Estimates, from a fitted model

Columns: ML-estimated lattice thermal conductivity [W/(m K)]; ML-estimated average atomic volume [Å³/atom]; ML-estimated thermal conductivity [W/(m K)]
TeAs<sub>2</sub>Rh: 6.4 20.8 5.6
Te<sub>0.2</sub>Se<sub>0.8</sub>: 1.46 27.8 1.23
V<sub>3</sub>C<sub>9</sub>S<sub>22</sub>: 2.39 24.0 3.01
AgCsTe2: 0.463 36.6 0.98
MgHfPd<sub>2</sub>Te<sub>2</sub>: 1.81 20.7 3.01
Ga<sub>1.91</sub>Ag<sub>0.09</sub>Se<sub>2.95</sub>: 2.65 24.6 1.79
Ca<sub>0.98</sub>Fe<sub>3.8</sub>Cu<sub>0.2</sub>Sb<sub>12.08</sub>: 1.45 22.5 1.56
Bi₆ErRbSe₁₁: 0.66 29.2 0.52
La0.712Ba0.178Fe4Sb12.02: 1.45 22.6 1.78
La0.6825Pr0.2275Fe4Sb11.97: 1.31 22.5 1.67
RuGe<sub>0.1</sub>Sb<sub>2</sub>Te<sub>0.9</sub>: 1.33 23.9 2.08
SrZn2Bi2 (P-3m1): 1.77 28.8 1.88
Sn<sub>0.707</sub>Ti<sub>0.303</sub>Te: 1.12 28.2 0.85
RuGe<sub>0.38</sub>Sb<sub>2</sub>Te<sub>0.62</sub>: 1.78 23.1 2.28
Ni<sub>2</sub>SrSb<sub>2</sub>: 2.68 20.9 21.7
RhMgHo: 3.11 20.5 19.0
AgTbS<sub>2</sub>: 1.13 22.3 0.98
K<sub>2</sub>Sb<sub>8</sub>O<sub>3</sub>: 1.02 27.5 1.71
orthorhombic BiInBa<sub>2</sub>O<sub>5</sub> (Cmc2<sub>1</sub>): 1.35 17.63 1.35
Ag<sub>3</sub>CsDy<sub>2</sub>S<sub>5</sub>: 0.92 23.8 0.62
MgSb<sub>2</sub>Te: 1.62 29.4 1.80
SmSbO: 3.37 21.5 10.8
SrP<sub>3</sub>: 2.12 22.2 2.34
CoLi<sub>3</sub>P<sub>7</sub>: 5.2 15.44 4.07